HfW6O12 [#148]; ML-DFT (r2SCAN); elastic stiffness C11: 248 GPa
ordered Sr0.5Ca0.5O [#62]; ML-DFT (r2SCAN); elastic stiffness C11: 167 GPa
Ca19Ag8N7 [#225]; ML-DFT (r2SCAN); elastic stiffness C11: 80 GPa
Ta8CN7 [#225]; ML-DFT (r2SCAN); elastic stiffness C11: 616 GPa
YRbMgF6 [P42nm]; ML-DFT (r2SCAN); elastic stiffness C11: 79 GPa
Cr2Te [#139]; ML-DFT (r2SCAN); elastic stiffness C11: 105 GPa
RuZrBr2 [Amm2]; ML-DFT (r2SCAN); elastic stiffness C11: 94 GPa
ZrIn2Ni20 [#227]; ML-DFT (r2SCAN); elastic stiffness C11: 300 GPa
ZrTi6Al5 [#65]; ML-DFT (r2SCAN); elastic stiffness C11: 211 GPa
Ta6BiRuC [#99]; ML-DFT (r2SCAN); elastic stiffness C11: 299 GPa
SrSi2S5 [#122]; ML-DFT (r2SCAN); elastic stiffness C11: 62 GPa
BaSr3Ni3Pt [#187]; ML-DFT (r2SCAN); elastic stiffness C11: 72 GPa
PrCo2B2 [I4/mmm]; ML-DFT (r2SCAN); elastic stiffness C11: 315 GPa
CrNi2B2C [I4/mmm]; ML-DFT (r2SCAN); elastic stiffness C11: 355 GPa
EuGe4N2H4Cl2 [#12]; ML-r2SCAN+rVV10; elastic stiffness C11: 58 GPa
Mn2Co3HfAl2 [#115]; ML-DFT (r2SCAN); elastic stiffness C11: 314 GPa
SrMnAsN [#129]; ML-DFT (r2SCAN); elastic stiffness C11: 141 GPa
AlNiP [P-62m]; ML-DFT (r2SCAN); elastic stiffness C11: 246 GPa
BaCdTe2 [#26]; ML-r2SCAN+rVV10; elastic stiffness C11: 57 GPa
Ba2MgTiS5 [#36]; ML-r2SCAN+rVV10; elastic stiffness C11: 103 GPa
Mg3V6GaRh2Au8 [#12]; ML-DFT (r2SCAN); elastic stiffness C11: 194 GPa
Y3FeCo4 [#166]; ML-DFT (r2SCAN); elastic stiffness C11: 163 GPa
KPt4Si4 [#97]; ML-DFT (r2SCAN); elastic stiffness C11: 195 GPa
Nb4PdNi5 [P4/mmm]; ML-DFT (r2SCAN); elastic stiffness C11: 290 GPa
Y6Sc5SiSb4Te6 [#194]; ML-DFT (r2SCAN); elastic stiffness C11: 122 GPa
PdCrSb4 [#10]; ML-r2SCAN+rVV10; elastic stiffness C11: 117 GPa
In3SeS2 [#71]; ML-DFT (r2SCAN); elastic stiffness C11: 98 GPa
HgAl2PS6 [#15]; ML-DFT (r2SCAN); elastic stiffness C11: 43 GPa
Ca3Y3Al5Cr3CuSn [#5]; ML-DFT (r2SCAN); elastic stiffness C11: 115 GPa
Sc4Rh2NiGa [#166]; ML-DFT (r2SCAN); elastic stiffness C11: 186 GPa
RbHfP2N5 [P-4]; ML-DFT (r2SCAN); elastic stiffness C11: 240 GPa
MgSr4Ga4 [#38]; ML-DFT (r2SCAN); elastic stiffness C11: 55 GPa